* YSc3Cu8 (P3m1): ML-DFT (r2SCAN) bulk modulus 110 GPa
* MgB2SnN4 (I-42m), Mg migration by the interstitial mechanism, charge: 2, path: the easiest: ML-r2SCAN on a learned potential's paths migration energy barrier 1.32 eV
* Pd (Fm-3m), dilute Re solute: ML-DFT (r2SCAN) solution energy relative to the elemental solute -0.01 eV
* ordered Zn0.5Cd0.5SnAs2 (I-4): an ML model of an optimally tuned hybrid with spin-orbit coupling estimated E_gap 0.40 eV